# A fitted model's guesses for known or invented materials (not first-principles results)

## Hf2Co2Pd (space group P4/mbm), V_Co[0], cobalt-rich environment
ML-DFT (r2SCAN) results
energy of formation: 1.2 eV